Surrogate-model predictions

At the ML-predicted r²SCAN+rVV10 level, a PtSb(10-10)/Nb₂GaC(0001) junction shows a work of separation of 3.32 J/m². At the ML-predicted r²SCAN+rVV10 level, I4/mmm Gd2BiO2(001) on R-3m SrCN2(11-20) (remark: this method failed a lab check: work of separation) shows a work of separation of 1.43 J/m².